Machine-learning estimates, not calculations

{"compound": "P-31m Ta2N(10-10) on P21/c TaON(100)", "method": "estimated r²SCAN+rVV10", "remark": "this method failed a lab check: work of separation", "interfacial work of separation [J m-2]": 3.1}
{"compound": "Fm-3m ZrO2 (111)/I4/mmm Ca4P2O (001)", "method": "estimated r²SCAN+rVV10", "interfacial work of separation [J m-2]": 0.8}